Sb(0001)–single-layer PtS2 interface by ML-r2SCAN+rVV10 -> work of separation without relaxation 0.3 J/m²
Mo(111)–single-layer PtS2 interface by ML-r2SCAN+rVV10 -> work of separation without relaxation 4.4 J/m²
monolayer GeS on Pd(110) by ML-r2SCAN+rVV10 -> work of separation without relaxation 3.5 J/m²
VTe2–single-layer PtSe2 interface by ML-r2SCAN+rVV10 -> work of separation without relaxation 0.3 J/m²
Sn(100)–single-layer PtSe2 interface by ML-r2SCAN+rVV10 -> work of separation without relaxation 0.5 J/m²
Zn(10-10)–single-layer ZrSe3 interface by ML-r2SCAN+rVV10 -> work of separation without relaxation 0.7 J/m²
Pd(111)–single-layer WSi2N4 interface by ML-r2SCAN+rVV10 -> work of separation without relaxation 0.6 J/m²
VN(100)–single-layer SnSe2 interface by ML-r2SCAN+rVV10 -> work of separation without relaxation 0.9 J/m²
CuZn(110)–single-layer WSe2 interface by ML-r2SCAN+rVV10 -> work of separation without relaxation 0.6 J/m²
VN(100)–single-layer PtS2 interface by ML-r2SCAN+rVV10 -> work of separation without relaxation 0.9 J/m²
Ru(0001)–single-layer GaS interface by ML-r2SCAN+rVV10 -> work of separation without relaxation 1.2 J/m²
Cu(110)–single-layer BiOBr interface by ML-r2SCAN+rVV10 -> work of separation without relaxation 0.5 J/m²
Ga(010)–single-layer SnSe interface by ML-r2SCAN+rVV10 -> work of separation without relaxation 1.0 J/m²
Bi(01-12)–single-layer h-BN interface by ML-r2SCAN+rVV10 -> work of separation without relaxation 0.3 J/m²
Ni(100)–single-layer ZrS2 interface by ML-r2SCAN+rVV10 -> work of separation without relaxation 2.1 J/m²
TaS2–single-layer MoTe2 interface by ML-r2SCAN+rVV10 -> work of separation without relaxation 0.4 J/m²
In(101)–single-layer SnSe2 interface by ML-r2SCAN+rVV10 -> work of separation without relaxation 0.9 J/m²
RuAl(110)–single-layer PtTe2 interface by ML-r2SCAN+rVV10 -> work of separation without relaxation 1.9 J/m²
VTe2–single-layer ZrS2 interface by ML-r2SCAN+rVV10 -> work of separation without relaxation 0.3 J/m²
HfSiS–single-layer PtTe2 interface by ML-r2SCAN+rVV10 -> work of separation without relaxation 0.3 J/m²
Ni(111)–single-layer InSe interface by ML-r2SCAN+rVV10 -> work of separation without relaxation 1.0 J/m²
monolayer HfS2 on MoSi2(110) by ML-r2SCAN+rVV10 -> work of separation without relaxation 0.8 J/m²
Re(0001)–single-layer HfSe2 interface by ML-r2SCAN+rVV10 -> work of separation without relaxation 1.2 J/m²
ZrSiTe–single-layer PdS2 interface by ML-r2SCAN+rVV10 -> work of separation without relaxation 0.3 J/m²